Estimates, from a fitted model

Table. ML-estimated Debye temperature [K].
RuO3 | 437
Fe15Ir2Se15 | 233
Mg2Ge4S | 334
NbV2 | 319
Ge0.94Si0.06Te | 212
Si10SbOs2 | 498
LaSi2Ga4Rh | 336
Sb7W3 | 269
Ni11Pt8 | 330
K9Eu3Sb2As3Se17 | 170
LiYAs2P2 | 348
BaCu9Ni2Bi2As3 | 224
YbYZr (Im-3m) | 186
Eu4PdCd | 146
Ba2CuTe0.94Mo0.06O6 (I4/m) | 352
Tb0.56Gd0.44PO4 | 476
Ca2Cu2Ni(SeO)2 | 254
ZrGa2Pd5 (P6_3/mmc) | 282
Ti4GeNi | 436
TbB4Ru | 650
YNiAsO (P4/nmm) | 307
LaPtAl3 | 337
MgPd1.24Ir0.01Sb | 276
Sr2CoRuO6 (C2/m) | 389